Surrogate-model predictions (not calculations)

We ran ML-r2SCAN shifted to the HSE06 gap on Ni$_2$TiO(PO$_4$)$_2$ in Cc and found that its efficiency of an ideal solar cell 0.5 μm thick by direct absorption is 0.1 %. When Tl$_2$TiO$_3$ in C2/c is calculated with ML-r2SCAN+U shifted to the HSE06 gap, the efficiency of an ideal solar cell 0.5 μm thick by direct absorption is 2.6 %. When HgCdS$_2$ in Pbcn is calculated with ML-r2SCAN+rVV10 shifted to the HSE06 gap, the efficiency of an ideal solar cell 0.5 μm thick by direct absorption is 14.0 %. We ran ML-r2SCAN+rVV10 shifted to the HSE06 gap on Cs$_3$Ce$_3$HfSe$_8$ in R-3m and found that its efficiency of an ideal solar cell 0.5 μm thick by direct absorption is 5.7 %. We ran ML-r2SCAN shifted to the HSE06 gap on KLaCuF$_6$ in Imma and found that its efficiency of an ideal solar cell 0.5 μm thick by direct absorption is 0.0 %. We ran ML-r2SCAN+rVV10 shifted to the HSE06 gap on C7H10Al3FNO12P3 in P-1 and found that its efficiency of an ideal solar cell 0.5 μm thick by direct absorption is 0.0 %. We ran ML-r2SCAN shifted to the HSE06 gap on Sr5SiO4Cl6 in C2/c and found that its efficiency of an ideal solar cell 0.5 μm thick by direct absorption is 0.0 %. We ran ML-r2SCAN shifted to the HSE06 gap on MgCoB$_2$H$_{12}$IrRh in P-1 and found that its efficiency of an ideal solar cell 0.5 μm thick by direct absorption is 4.4 %. We ran ML-r2SCAN shifted to the HSE06 gap on LaAu$_2$O$_4$F in P4/mmm and found that its efficiency of an ideal solar cell 0.5 μm thick by direct absorption is 2.6 %. We ran ML-r2SCAN shifted to the HSE06 gap with spin–orbit coupling on Ba$_3$As$_6$O$_6$N$_8$ in P-3 and found that its efficiency of an ideal solar cell 0.5 μm thick by direct absorption is 0.0 %. When Ag$_2$HfTeO$_6$ in R-3 is calculated with ML-r2SCAN shifted to the HSE06 gap, the efficiency of an ideal solar cell 0.5 μm thick by direct absorption is 0.3 %. We ran ML-r2SCAN shifted to the HSE06 gap on LaLi3S3 in R-3 and found that its efficiency of an ideal solar cell 0.5 μm thick by direct absorption is 0.0 %.